Properties predicted by machine learning for real and hypothetical materials

[ML-r2SCAN+rVV10] Fm-3m NaCl(110) on Cmce P(010) (remark: this method failed a lab check): work of separation (WoS) = 0.26 J/m^2
[ML-r2SCAN] rhombohedral Ho2MnOs3 (space group R-3m) (remark: 4f levels left out): predicted Eg = 0.00 eV
[ML-HSE06] (10-14)-oriented rhombohedral K4PbF6 surface (space group R-3c), from the bulk band edges: VBM depth below vacuum = 5.85 eV
[ML-r2SCAN] tetragonal ZrSc4N (space group I4/mmm): enthalpy of formation = -0.66 eV per atom
[ML-r2SCAN with HSE06 band edges] ZrOs/Si(001) metal-semiconductor junction (remark: this method failed a lab check): n-type SBH = 0.24 eV
[ML-r2SCAN] rhombohedral RbNdS2 (space group R-3m): r2SCAN-calculated ε_inf = 4.53
[ML-r2SCAN] orthorhombic Lu2Br5Cl (space group F222): predicted Eg = 4.61 eV
[ML-r2SCAN+rVV10] amorphous Ta–La–Hf–O (14.7 at.% Ta, 10.8 at.% La, 7.2 at.% Hf and 67.3 at.% O) (remark: a learned potential made the glass): ρ = 7.72 g/cm^3
[ML-r2SCAN with HSE06 band edges] triclinic FeSi4As4 (space group P1), Sn-for-As substitution (SnAs) (remark: further charges may be stable): (0/+1) level relative to the valence band maximum = 0.35 eV
[ML-r2SCAN] tetragonal Ba2GaNO6 (space group I4/m): hole effective mass mh* = 2.61 m₀
[ML-r2SCAN+rVV10] monoclinic Y8MgCd3Se16 (space group P21): predicted Eg = 1.68 eV
[ML-HSE06 + spin-orbit coupling] AlP0.9375Sb0.0625/Al0.4375Ga0.5625As0.625P0.375 on GaP(110) (remark: this method failed a lab check): conduction band discontinuity ΔEc (positive if higher in Al0.4375Ga0.5625As0.625P0.375) = 0.32 eV
[ML-HSE06] monoclinic Zn2Si5O12 (space group C2): enthalpy of formation = -2.62 eV per atom
[ML-r2SCAN on a learned potential's paths] monoclinic SrAl4O7 (space group C2/c), Sr hopping between interstitial positions, ion charge: 2, path: the easiest: activation barrier for hopping = 1.17 eV
[ML-r2SCAN with HSE06 band edges] EuSi2/BAs(110) metal-semiconductor junction (remark: this method failed a lab check): n-type SBH = 1.52 eV
[ML-r2SCAN with HSE06's shift] amorphous Ge–W–O–N (16.1 at.% Ge, 14.3 at.% W, 58.4 at.% O and 11.1 at.% N) (remark: a learned potential made the glass; this method failed a lab check): predicted Tauc band gap = 3.69 eV